Estimated by a model fitted to DFT

{"formula": "alpha-quartz GeO2", "sg": "P3121", "case": "beryllium in place of one germanium atom paired with calcium in place of one germanium atom", "xc": "ML-estimated HSE06", "energy lowering upon pairing, Be_Ge(0) + Ca_Ge(+1) → Be_Ge–Ca_Ge(+1) [eV]": 2.66}
{"formula": "monoclinic HfO2", "case": "complex of the Zr-on-Hf substitution and interstitial K at nearest-neighbour separation", "xc": "ML-predicted HSE06", "binding energy, neutral complex from neutral partners [eV]": 0.36}
{"formula": "bulk 2H-WS2", "case": "complex of Ca at a site normally held by W and one As atom in place of a host S atom at nearest-neighbour separation", "xc": "estimated HSE06", "binding energy (positive if they attract) (between neutral defects) [eV]": 0.78}
{"formula": "wurtzite GaN", "sg": "P63mc", "case": "complex of Y occupying one Ga site and a single Al atom replacing Ga at nearest-neighbour separation", "xc": "ML-HSE06", "fixed-charge binding energy for Al_Ga(0) + Y_Ga(0) → Al_Ga–Y_Ga(0) [eV]": 0.03}
{"formula": "bulk 2H-MoS2", "case": "La on the Mo sublattice next to one Mn atom in an interstitial position", "xc": "estimated HSE06", "binding energy (positive if they attract) (Fermi level at the valence band's top) [eV]": 0.82}
{"formula": "cubic Sc2O3", "case": "complex of yttrium at a scandium site and an oxygen vacancy", "xc": "ML-HSE06", "charge-neutral pair binding energy [eV]": 0.1}
{"formula": "zinc-blende GaAs", "sg": "F-43m", "case": "Li_Ga-V_Ga pair", "xc": "ML-estimated HSE06", "complex binding energy, Li_Ga(0) + v_Ga(0) → Li_Ga–v_Ga(0) [eV]": 1.08}
{"formula": "wurtzite ZnO", "case": "cadmium atom occupying a zinc site paired with a gallium atom occupying a zinc site", "xc": "surrogate HSE06", "binding energy when E_F lies at mid-gap [eV]": 0.07}
{"formula": "rutile TiO2", "sg": "P42/mnm", "case": "Ca on Ti's site next to Li on Ti's site", "xc": "surrogate HSE06", "pair binding energy for a Fermi level at mid-gap [eV]": -0.38}
{"formula": "rutile SnO2", "case": "C on O's site next to Mg on Sn's site", "xc": "surrogate HSE06", "binding energy (positive if they attract) (between neutral defects) [eV]": 5.79}
{"formula": "hexagonal La2O3", "sg": "P-3m1", "case": "As_La-Sn_La complex", "xc": "ML-HSE06", "binding energy for E_F pinned at the conduction band's bottom [eV]": -0.65}
{"formula": "wurtzite AlN", "case": "substitutional O on the N site as a nearest neighbour of an interstitial O atom", "xc": "ML-predicted HSE06", "binding energy (positive if they attract) (O_N(+1) + O_i(0) → O_N–O_i(+1)) [eV]": 0.45}
{"formula": "fluorite CeO2", "case": "N-on-O substitution next to Mn occupying one Ce site", "xc": "surrogate HSE06", "fixed-charge binding energy for Mn_Ce(+3) + N_O(+5) → Mn_Ce–N_O(+8) [eV]": 0.21}
{"formula": "α-Al2O3", "case": "complex of lithium on the aluminum site and nitrogen on the oxygen site", "xc": "ML-estimated HSE06", "energy lowering upon pairing, Li_Al(0) + N_O(+2) → Li_Al–N_O(+2) [eV]": 3.73}
{"formula": "monoclinic ZrO2", "sg": "P21/c", "case": "substitutional Mg on the Zr site and Y on the Zr sublattice side by side", "xc": "ML-HSE06", "binding energy when E_F lies at the conduction band's bottom [eV]": -0.25}
{"formula": "β-Si3N4", "case": "nearest-neighbor pair of Fe at a Si site and Ba in place of one Si atom", "xc": "estimated HSE06", "neutral complex dissociation energy [eV]": 1.21}
{"formula": "bixbyite In2O3", "case": "Na on In's site next to Te on O's site", "xc": "ML-HSE06", "binding energy (positive if they attract) (Na_In(0) + Te_O(+4) → Na_In–Te_O(+4)) [eV]": 5.04}
{"formula": "Hf0.5Zr0.5O2 in hafnia's polar orthorhombic form, with Hf and Zr in alternate (001) planes", "case": "Be on Zr's site next to W on Hf's site", "xc": "ML-HSE06", "binding energy (positive if they attract) (Be_Zr(-2) + W_Hf(+2) → Be_Zr–W_Hf(0)) [eV]": 1.2}
{"formula": "4H-SiC", "case": "Pt substituting for C as a nearest neighbour of the O-on-Si substitution", "xc": "estimated HSE06", "neutral-state association energy [eV]": 3.03}
{"formula": "α-quartz SiO2", "sg": "P3221", "case": "As on Si's site next to interstitial Be", "xc": "ML-estimated HSE06", "complex binding energy for total charge -1 [eV]": 1.17}
{"formula": "diamond (C)", "case": "complex of vanadium at a substitutional site and vanadium at a substitutional site", "xc": "surrogate HSE06", "pair binding energy for (vanadium_{C}–vanadium_{C})•• formed from vanadium_{C}• + vanadium_{C}• (positive means attraction) [eV]": -0.18}
{"formula": "InGaZnO4", "sg": "P2/m", "case": "complex of a K_Ga substitution and Ti in place of one Ga atom, an ordered alloy", "xc": "ML-HSE06", "binding energy (positive if they attract) (K_Ga(0) + Ti_Ga(+1) → K_Ga–Ti_Ga(+1)) [eV]": 0.36}
{"formula": "silicon", "case": "Cr substituting for Si paired with Be occupying one Si site at nearest-neighbour distance", "xc": "surrogate HSE06", "energy lowering upon pairing, Be_Si(-2) + Cr_Si(+2) → Be_Si–Cr_Si(0) [eV]": 2}
{"formula": "zinc-blende SiGe", "case": "In on Ge's site next to interstitial O, an ordered alloy", "xc": "ML-HSE06", "fixed-charge binding energy (q = -1) [eV]": 0}
{"formula": "wurtzite BeO", "sg": "P63mc", "case": "B_Be-Co_i pair", "xc": "estimated HSE06", "binding energy (positive if they attract) (B_Be(-1) + Co_i(-1) → B_Be–Co_i(-2)) [eV]": 3.05}
{"formula": "MgO", "sg": "Fm-3m", "case": "Li_i interstitial beside I replacing an O atom", "xc": "ML-estimated HSE06", "pair binding energy for a Fermi level at the conduction band's bottom [eV]": 0.9}
{"formula": "hafnon, HfSiO4", "case": "nearest-neighbour pair of Fe at a site normally held by Si and the N interstitial", "xc": "ML-estimated HSE06", "binding energy with the Fermi level at the conduction band's bottom [eV]": -1.11}
{"formula": "cubic Y2O3", "case": "La on Y's site next to interstitial F", "xc": "ML-predicted HSE06", "binding energy (positive if they attract) (La_Y(0) + F_i(+1) → La_Y–F_i(+1)) [eV]": 0.37}
{"formula": "diamond-cubic Ge", "case": "nearest-neighbor pair of a copper atom at an interstitial site and a zinc atom occupying a germanium site", "xc": "ML-estimated HSE06", "binding energy in the neutral charge state [eV]": 1.52}
{"formula": "cuprite Cu2O", "case": "single Cl interstitial in the first coordination shell of interstitial Cr", "xc": "surrogate HSE06", "complex binding energy with E_F at mid-gap [eV]": 1.1}
{"formula": "zinc-blende GaP", "sg": "F-43m", "case": "nearest-neighbor pair of a vacant Ga site and a vacancy on the Ga site", "xc": "ML-predicted HSE06", "equilibrium binding energy at mid-gap [eV]": 0.13}
{"formula": "zinc-blende GaSb", "case": "S_Sb-H_i complex", "xc": "surrogate HSE06", "binding energy (positive if they attract) (between neutral defects) [eV]": 1.69}